* Hf2 O6 Te1 in No. 14: ML-r²SCAN+D4 (remark: without LO-TO splitting) highest Γ-point phonon frequency 789 cm⁻¹
* Ba1 Se1 in No. 225, point defect Ba_i, in the growth that favours it most: ML-r²SCAN+rVV10 with HSE06 band edges (remark: further charges may be stable) midgap formation energy 1.4 eV
* a-W46Sb11S43 (at.%): ML-r²SCAN with HSE06's shift (remark: a learned potential made the glass; this method failed a lab check) estimated Tauc band gap 2.1 eV
* Ge8 Mg16 N1 P31 Si8 in No. 1, (001) face: ML-r²SCAN surface energy 0.9 J m⁻²
* Ta3AgSi in Pc: ML-r²SCAN plasma frequency ωp 2.6 eV
* Ba2 Si2 Te5 in No. 33: ML-HSE estimated band gap 2.0 eV
* Ba2 P1 Rh1 in No. 160: ML-r²SCAN+rVV10 ΔHf -0.8 eV/atom
* Ga3 N4 Y1 in No. 29, (100) face: ML-r²SCAN surface energy 1.3 J m⁻²
* tetragonal Cr5B3(001)/tetragonal SnO(001) interface: ML-r²SCAN+rVV10 (remark: this method failed a lab check) W_sep 2.2 J m⁻²
* Hf2 Mo1 Zn1 in No. 40: ML-r²SCAN rigidity modulus 53 GPa
* Ba1 F4 Ge1 in No. 2, (001) face, from the bulk band edges: ML-r²SCAN ionisation energy 6.2 eV
* fcc Au, dilute La dopant: ML-r²SCAN ΔH_sol (elemental solute reference) -2.2 eV
* Ce3 Sb4 Si3 Te5 in No. 164, (10-10) face: ML-r²SCAN work function 4.4 eV
* a-(ZrO2)0.98(Lu2O3)0.02: ML-r²SCAN+rVV10 (remark: a learned potential made the glass) elastic modulus 140 GPa
* Al2 Lu3 O9 Sm1 in No. 14, at 300 K: ML-r²SCAN isotopically pure κph 2.5 W/m·K
* Bi3 Fe3 O12 Sr1 Ti1 in No. 43, at 300 K: ML-r²SCAN+U isotopically pure κph 1.6 W/m·K